Machine-learning estimates, not calculations

Within surrogate hybrid DFT (HSE06), the arsenic-gallium pair (As(O)–Ga(Al)) in corundum (aluminum(III) oxide) (remark: shallow levels aren't counted) is found to have a (0/-) thermodynamic transition level below the conduction band edge of 4.56 eV. Within surrogate hybrid DFT (HSE06), Ti on Si's site next to interstitial Mn in β-Si3N4 [P63/m] (remark: shallow levels aren't counted) is found to have a (2+/+) thermodynamic transition level below the conduction band edge of 4.37 eV. A zirconium divacancy (v(Zr)–v(Zr)) in ordered Hf₀.₅Zr₀.₅O₂ [Pc] (ordered alloy) was studied in ML-estimated hybrid DFT (HSE06) (remark: shallow levels aren't counted), where its (6-/8-) thermodynamic transition level below the conduction band edge equals 3 eV. Within estimated hybrid DFT (HSE06), the molybdenum-strontium pair (Mo(Si)–Sr(Hf)) in zircon-type hafnium(IV) silicate (remark: shallow levels aren't counted) is found to have a (3-/4-) thermodynamic transition level below the conduction band edge of 0.01 eV. The chlorine-tungsten pair (Cl(N)–W(B)) in c-boron nitride was studied in ML-predicted hybrid DFT (HSE06) (remark: shallow levels aren't counted), where its (3+/2+) thermodynamic transition level below the conduction band edge equals 3.47 eV. The magnesium-rhenium pair (Mg(In)–Re(Ga)) in indium gallium zinc oxide (InGaZnO₄) [P2/m] (ordered alloy) was studied in ML-hybrid DFT (HSE06) (remark: shallow levels aren't counted), where its (2+/+) thermodynamic transition level below the conduction band edge equals 0.9 eV.